- trigonal Ga2PtCoO6 (space group P-31m, No. 162), at a temperature of 300 K: ML-r²SCAN+U isotopically pure κph 14.9 W m-1 K-1
- trigonal HfPrAsO6 (space group P312, No. 149): ML-r2SCAN meta-GGA isotopically pure average lattice thermal conductivity at 300 K (r2SCAN, BTE) 5.8 W m-1 K-1
- monoclinic Ho2Te4O11 (space group C2/c, No. 15), at a temperature of 300 K: ML-r2SCAN meta-GGA isotopically pure κph 2.46 W m-1 K-1
- KFe3S5 (space group C2/m), at 300 K: ML-r2SCAN meta-GGA isotopically pure κph 0.96 W m-1 K-1
- orthorhombic Zn2Ag2O5 (space group Pna21, No. 33), at a temperature of 300 K: ML-r2SCAN meta-GGA isotopically pure κph 7.1 W m-1 K-1
- monoclinic Ti5SrO11 (space group P21/c, No. 14): ML-r2SCAN meta-GGA isotopically pure average lattice thermal conductivity at 300 K (r2SCAN, BTE) 2.36 W m-1 K-1
- monoclinic NiMn2Ti2P3O15 (space group C2/c, No. 15), at a temperature of 300 K: ML-r²SCAN+U isotopically pure κph 3.22 W m-1 K-1
- Sr2Cu2AlF12 (space group P-1), at 300 K: ML-r2SCAN meta-GGA isotopically pure κph 1.66 W m-1 K-1
- tetragonal Ti4CaO9 (space group P4/n, No. 85), at a temperature of 300 K: ML-r2SCAN meta-GGA isotopically pure κph 5.8 W m-1 K-1
- monoclinic IrSbSe (space group P21/c, No. 14): ML-r2SCAN meta-GGA isotopically pure average lattice thermal conductivity at 300 K (r2SCAN, BTE) 19.1 W m-1 K-1
- monoclinic CuTiP2O8 (space group P21/m, No. 11), at a temperature of 300 K: ML-r2SCAN meta-GGA isotopically pure κph 5.3 W m-1 K-1
- monoclinic LiNaSb2S4 (space group C2/c, No. 15), at a temperature of 300 K: ML-r2SCAN meta-GGA isotopically pure κph 1.05 W m-1 K-1
- Cd2MnO4 (space group Pbam), at 300 K: ML-r2SCAN meta-GGA isotopically pure κph 6.9 W m-1 K-1
- rhombohedral GaBF6 (space group R-3, No. 148), temperature: 300: ML-r2SCAN meta-GGA isotopically pure average lattice thermal conductivity at 300 K (r2SCAN, BTE) 7.0 W m-1 K-1
- rhombohedral NiCdHf2O6 (space group R3m, No. 160), at a temperature of 300 K: ML-r2SCAN meta-GGA isotopically pure κph 5.0 W m-1 K-1
- rhombohedral In3ScY4Te3S9 (space group R3m, No. 160), temperature: 300: ML-r²SCAN+rVV10 isotopically pure average lattice thermal conductivity at 300 K (r2SCAN, BTE) 3.8 W m-1 K-1
- orthorhombic CrAlCaO4 (space group Imma, No. 74), at a temperature of 300 K: ML-r²SCAN+U isotopically pure κph 11.3 W m-1 K-1
- SrAcAlTiO6 (space group P4/nmm), at 300 K: ML-r2SCAN meta-GGA isotopically pure κph 7.5 W m-1 K-1
- trigonal Hf2CN4 (space group P-3m1, No. 164), temperature: 300: ML-r2SCAN meta-GGA isotopically pure average lattice thermal conductivity at 300 K (r2SCAN, BTE) 3.6 W m-1 K-1
- Ba4In6O13 (space group Iba2), at 300 K: ML-r2SCAN meta-GGA isotopically pure κph 1.68 W m-1 K-1
- orthorhombic CdAg2SiSe2S2 (space group Fmm2, No. 42), at a temperature of 300 K: ML-r2SCAN meta-GGA isotopically pure κph 0.58 W m-1 K-1
- KTlSiO3 (space group Pnma), at 300 K: ML-r2SCAN meta-GGA isotopically pure κph 0.91 W m-1 K-1
- orthorhombic AlBiBa2Se5 (space group Cmc21, No. 36): ML-r²SCAN+rVV10 isotopically pure average lattice thermal conductivity at 300 K (r2SCAN, BTE) 1.21 W m-1 K-1
- Th2Ni2AlSb (space group I-42d), at 300 K: ML-r2SCAN meta-GGA isotopically pure κph 3.6 W m-1 K-1
- orthorhombic Lu2MgO4 (space group Cmcm, No. 63): ML-r2SCAN meta-GGA isotopically pure average lattice thermal conductivity at 300 K (r2SCAN, BTE) 4.7 W m-1 K-1
- rhombohedral Ta3MgNd3PbO14 (space group R-3m, No. 166), temperature: 300: ML-r2SCAN meta-GGA isotopically pure average lattice thermal conductivity at 300 K (r2SCAN, BTE) 1.84 W m-1 K-1
- orthorhombic CdInS2Cl (space group Pnma, No. 62), at a temperature of 300 K: ML-r2SCAN meta-GGA isotopically pure κph 1.38 W m-1 K-1
- monoclinic TlSr2F7 (space group P21/c, No. 14), at a temperature of 300 K: ML-r2SCAN meta-GGA isotopically pure κph 1.47 W m-1 K-1
- orthorhombic InMg2AgS4 (space group Pmn21, No. 31): ML-r²SCAN+rVV10 isotopically pure average lattice thermal conductivity at 300 K (r2SCAN, BTE) 2.49 W m-1 K-1
- tetragonal NpLa10BaSi3N9O12 (space group P-42m, No. 111), temperature: 300: ML-r²SCAN+rVV10 isotopically pure average lattice thermal conductivity at 300 K (r2SCAN, BTE) 2.55 W m-1 K-1
- trigonal HgDy2Ca3O8 (space group P321, No. 150), at a temperature of 300 K: ML-r2SCAN meta-GGA isotopically pure κph 2.31 W m-1 K-1
- triclinic Zn3P2O8 (space group P-1, No. 2), at a temperature of 300 K: ML-r2SCAN meta-GGA isotopically pure κph 2.19 W m-1 K-1